## non-crystalline (In2O3)0.364(GeO2)0.471(Al2O3)0.064(WO3)0.1
ML-r2SCAN meta-GGA results
remark: a learned potential made the glass
low-frequency dielectric constant: 12.6

## GaAlTe3 (C2/m)
ML-r2SCAN+rVV10 results
remark: without LO-TO splitting
ω_max(Γ): 351 cm-1

## Cr2MoO4(TeO3) (I4cm)
ML-r2SCAN meta-GGA results
low-frequency dielectric constant: 11.7

## Fd-3m LaRu2(111) on P2/c YTaO4(001)
ML-r2SCAN+rVV10 results
remark: this method failed a lab check
work of separation (WoS): 1.37 J/m^2

## HfBi (Cmcm)
ML-r2SCAN meta-GGA results
estimated E_gap: 0.00 eV

## Ba impurity in Au at T = 650 K
ML-r2SCAN meta-GGA results
free energy of grain boundary segregation: -1.62 eV

## non-crystalline Ge12Si6Se33S49
ML-r2SCAN+D3 results
remark: a learned potential made the glass
form. energy: -0.14 eV atom⁻¹

## SrLa12Mg9Cu2 (P2/m)
ML-r2SCAN meta-GGA results
compression modulus: 31.7 GPa